At the ML-r²SCAN level, La$_5$Pt (P4/nmm) shows a plasma frequency ω$_p$ of 3.15 eV.
At the ML-r²SCAN level, MgPtSn$_2$ (P$\bar{3}$m1) shows a plasma frequency ω$_p$ of 5.83 eV.
According to ML-r²SCAN, WMo$_2$Cr$_3$ (Cmmm) has a plasma frequency ω$_p$ of 5.74 eV.
According to ML-r²SCAN, Ce$_2$Zn$_3$ (Cmcm) has a plasma frequency ω$_p$ of 2.34 eV.
At the ML-r²SCAN level, La$_4$VH$_7$ (C2/m) shows a plasma frequency ω$_p$ of 1.42 eV.
According to ML-r²SCAN, La$_{12}$Mg$_5$ZnIr$_5$Rh (Cm) has a plasma frequency ω$_p$ of 1.89 eV.
According to ML-r²SCAN, from the Fermi surface, FeCu$_3$ (P4/mmm) has an average plasma frequency ω$_p$ of 5.85 eV.
According to ML-r²SCAN, CaPt$_4$Bi (P6/mmm) has a plasma frequency ω$_p$ of 4.06 eV.
At the ML-r²SCAN, from the Fermi surface level, Nb$_2$AlB (P6$_3$/mmc) shows an average plasma frequency ω$_p$ of 3.46 eV.
According to ML-r²SCAN, Ca4InAl (C2/c) has a plasma frequency ω$_p$ of 2.43 eV.
According to ML-r²SCAN, Ca$_2$Ga$_2$Ge (Pbcm) has a plasma frequency ω$_p$ of 2.61 eV.
At the ML-r²SCAN level, Zr5CN4 (P63/mmc) shows a plasma frequency ω$_p$ of 4.08 eV.
At the ML-r²SCAN level, Y$_2$MnGa$_2$Si$_8$ (R3m) shows a plasma frequency ω$_p$ of 2.50 eV.
According to ML-r²SCAN, V6Cr4NiPd (C2/m) has a plasma frequency ω$_p$ of 2.66 eV.
At the ML-r²SCAN level, Zr$_3$PdPt$_2$Zn$_2$Al (Amm2) shows a plasma frequency ω$_p$ of 3.50 eV.
At the ML-r²SCAN level, Y$_3$Cr$_2$S$_7$ (C2/m) shows a plasma frequency ω$_p$ of 1.12 eV.
According to ML-r²SCAN, Ba2Au4Ge3Bi (P-4m2) has a plasma frequency ω$_p$ of 4.11 eV.
At the ML-r²SCAN level, Ba2InGa7 (P-4m2) shows a plasma frequency ω$_p$ of 4.02 eV.
According to ML-r²SCAN, CaMg$_6$Si$_2$ (P4/mmm) has a plasma frequency ω$_p$ of 4.94 eV.
At the ML-r²SCAN level, LuSc$_2$WRu$_4$ (I4/mmm) shows a plasma frequency ω$_p$ of 4.70 eV.
At the ML-r²SCAN level, TiVMoIr (F-43m) shows a plasma frequency ω$_p$ of 3.11 eV.
According to ML-r²SCAN, Mg4In3 (P3m1) has a plasma frequency ω$_p$ of 6.79 eV.
At the ML-r²SCAN level, Pd$_2$Rh$_3$Pt$_3$ (Pmmm) shows a plasma frequency ω$_p$ of 6.74 eV.
According to ML-r²SCAN, YSc2In3 (P4/mmm) has a plasma frequency ω$_p$ of 3.43 eV.
At the ML-r²SCAN level, Zr$_2$Ag$_2$In (Cmmm) shows a r2SCAN plasma frequency of 3.75 eV.
At the ML-r²SCAN level, BiCd$_3$O$_6$ (R$\bar{3}$) shows a r2SCAN plasma frequency of 1.55 eV.
According to ML-r²SCAN, NaHf7ZrGa2Se4 (P3m1) has a plasma frequency ω$_p$ of 2.74 eV.
At the ML-r²SCAN level, Ba$_2$Rh$_2$Ga$_3$ (C2/m) shows a plasma frequency ω$_p$ of 3.19 eV.
According to ML-r²SCAN, from the Fermi surface, Al2CoGa8 (P4/mmm) has an average plasma frequency ω$_p$ of 6.84 eV.
According to ML-r²SCAN, ScSGe$_2$ (P4/mmm) has a plasma frequency ω$_p$ of 6.88 eV.
According to ML-r²SCAN+rVV10, Al4SnTe3 (I4/mcm) has a plasma frequency ω$_p$ of 1.27 eV.
According to ML-r²SCAN, CrNi2Pd6 (Fmmm) has a plasma frequency ω$_p$ of 4.51 eV.